At the ML-HSE level, the (0001) surface of P2O2(TeO3) in P3m1 (from the bulk band edges) shows an ionisation energy of 6.60 eV.

According to ML-r²SCAN+rVV10, Mg5InAs in #123 has a modulus of rigidity of 23.8 GPa.

According to ML-HSE06 with spin–orbit coupling, an indium arsenide/Al0.5625Ga0.4375As0.3125Sb0.6875 heterostructure grown on GaSb(001) (remark: this method failed a lab check) has a VBM of InAs relative to Al0.5625Ga0.4375As0.3125Sb0.6875 of -0.28 eV.

According to ML-r²SCAN+U, GaMoAsO6 in #102 has an electron band mass of 4.4 m_e.

According to ML-r²SCAN, the (010) face of AgCu7Al8O16 in #12 has an E_surf of 1.25 J/m2.

At the ML-r²SCAN level, BaCa2(O2)3 in C2 shows a predicted energy gap of 3.36 eV.

At the ML-r²SCAN level, Cs5CoWBr6Cl5 in #2 shows a formation enthalpy of -1.66 eV/atom.

According to ML-GGA-PBEsol, the (331) face of ZnPdCuAl in #216 has an E_surf of 1.57 J/m2.

At the ML-r²SCAN, quasi-harmonic to first order level, Y8Zr7ZnTe8Au8 in P1 shows a mean linear thermal expansion coefficient at room temperature from r2SCAN of 10.9 ×10⁻⁶ K⁻¹.

According to an ML model of a dielectric-dependent hybrid with spin–orbit coupling, a β-Ga1.75In0.25O3/β-Al1.25In0.5Ga0.25O3 heterostructure grown on β-Ga2O3(−201) (remark: this method failed a lab check) has a CBM of β-Al1.25In0.5Ga0.25O3 relative to β-In0.25Ga1.75O3 of 0.67 eV.

According to ML-r²SCAN, the (111) face of Mg4GaSn7Rh10 in #12 has an E_surf of 1.28 J/m2.

At the ML-r²SCAN+D3 level, melt-quenched amorphous As20Se19Te61 (remark: a learned potential made the glass) shows a predicted band gap excluding tail states of 1.02 eV.